Within ML-r²SCAN+rVV10, a film of Hf2N2S (0001) [P-3m1] on La2O2S (0001) [P-3m1] (remark: this method failed a lab check) is found to have a work of separation of 1.78 J/m². hexagonal Ag(0001) surface in #194 was studied in ML-r2SCAN meta-GGA, where its work function equals 4.37 eV. Within ML-r²SCAN+U, monoclinic Li4Ta2Ge3S10 in #15 is found to have a predicted band gap of 0.97 eV. Within ML-r2SCAN meta-GGA, amorphous Mg55Ti43Hf2 (remark: a learned potential made the glass; the modulus is about 15% above a fully relaxed glass's) is found to have a Young's modulus of 59 GPa. the BeIn–a-HfO2 interface, interfacial oxygen 7 nm⁻² was studied in ML-r2SCAN meta-GGA (remark: a learned potential made the glass), where its unrelaxed work of separation equals 3.83 J/m². Within ML-HSE06 hybrid DFT, orthorhombic YTaS4(110) surface in #36 (from the bulk band edges) is found to have an ionization energy of 6.31 eV. V on Lu's site in TlLuS2 in R-3m was studied in ML-HSE06 hybrid DFT (remark: further charges may be stable), where its transition level above valence band (+1/0) equals 0.01 eV. YGa2 on top of AlGaN2 (10-10) was studied in ML-r²SCAN with HSE06 band edges (remark: this method failed a lab check), where its electron barrier equals 1.74 eV.